A fitted model's guesses for materials that may not exist (not simulated directly).

crystal; space group; system; method; remark; (+/0) level relative to the valence band maximum [eV]
LaMg2NbN4; Pmn21, orthorhombic; W_Mg defect; ML-HSE; further charges may be stable; 3.00
Ba2Zr7Se16; R-3, rhombohedral; Zr_i defect; ML-HSE; further charges may be stable; 1.40
Li5TaO5; C2/m, monoclinic; Mo_Ta defect; ML-r²SCAN with HSE06 band edges; further charges may be stable; 3.28
Cu2In2Se3S; C2; Cr on Cu's site; ML-HSE; further charges may be stable; 0.68
Ba2OTe; P4/nmm; F on Te's site; ML-HSE; further charges may be stable; 2.49
GeS2; I-42d; Br on S's site; ML-r²SCAN with HSE06 band edges; further charges may be stable; 2.11
KAlSiO4; P63, hexagonal; K_i defect; ML-HSE; further charges may be stable; 5.99
PaHS2; R3m, rhombohedral; F_S defect; ML-HSE; further charges may be stable; 2.16
YScAl2O6; C2/c, monoclinic; Y_i defect; ML-r²SCAN with HSE06 band edges; further charges may be stable; 5.60
Al2GeS; I-42d; S on Al's site; ML-HSE; further charges may be stable; 0.34
AgMn2GaS4; I-42m, tetragonal; Ga_Mn defect; ML-HSE; further charges may be stable; 2.20
MnTiSe3; C2/m, monoclinic; Se_Ti defect; ML-HSE; further charges may be stable; 0.22
IrAs2; P21/c, monoclinic; H_i defect; ML-r²SCAN with HSE06 band edges; further charges may be stable; 0.95
BaSb2B2O7; R32, rhombohedral; Te_Sb defect; ML-r²SCAN with HSE06 band edges; further charges may be stable; 2.92
BaTb2Se4; Pnma, orthorhombic; Er_Tb defect; ML-DD-RSH-CAM; "further charges may be stable; 4f levels left out"; 0.01
Ba(AsF6)2; P1, triclinic; Te_As defect; ML-HSE; further charges may be stable; 4.82